Formula & Symmetry & Case & Method & Result \\
\hline
BS5Ta4 & C2/m, #12 & (001) surface & ML-r2SCAN & r²SCAN ΔE_ads(H) -0.36 eV \\
NTi3Zn3 & Fd-3m, #227 & (311) surface & ML-r2SCAN & CO adsorption energy (r2SCAN) -3.34 eV \\
As6CuZn2 & Pca21, #29 & (010) surface & ML-RPBE & DFT (RPBE) adsorption energy for H* 0.07 eV \\
BrClOSr2 & C2/m, #12 & (101) surface & an ML model of the study of adsorption in HSE06 (starting from r²SCAN's structures) & OH adsorption energy (HSE06) 1.15 eV \\
Hf2Ti9Hg9Pd10Pt9 & P-62m & (11-21) surface & ML-RPBE & E_ads of CO (RPBE) -1.25 eV \\
Ni3O8SbZn2 & R-3m, #166 & (0001) surface & an ML model of the study of adsorption in HSE06+D4 (starting from r²SCAN's structures) & adsorption energy ΔE_S calculated with HSE06+D4 -0.28 eV \\
Pd3Se4 & R-3 & (10-11) surface & ML-RPBE & E_ads of H2O (RPBE) -0.18 eV \\
Zr10Ta5C4N6 & Cmce & (100) surface & ML-RPBE & E_ads of CO (RPBE) -2.15 eV \\
GaMg6Pd2 & Immm, #71 & (103) surface & ML-r2SCAN & NH3 adsorption energy (r2SCAN) -0.82 eV \\
Rh6MnIn5 & Cmmm & (010) surface & an ML model of the study of adsorption in HSE06 (starting from r²SCAN's structures) & CO adsorption energy (HSE06) -1.95 eV \\
Ce2Co3In10Te2 & Pmmm, #47 & (001) surface & ML-r2SCAN & CH3 adsorption energy (r2SCAN) 0.65 eV \\
AcAl2O8TaZn & Fd-3m, #227 & (100) surface & ML-RPBE & DFT (RPBE) adsorption energy for N* 2.30 eV \\